Neural-network predictions for materials that may not exist:

* triclinic Rb₂Cu₅Si₄O₁₄ (#2): ML-r²SCAN+U largest local moment 0.71 μB
* orthorhombic SrB₄O₇ (#67), for T = 300 K: ML-r2SCAN Λ_median of heat-carrying phonons 63 nm
* orthorhombic Nb₆GaPt₅ (#71): ML-r2SCAN interband ε2 at 1.5 eV 37.7
* tetragonal PdCr₆Sb (#123): ML-r2SCAN interband ε2 at 1 eV 29.3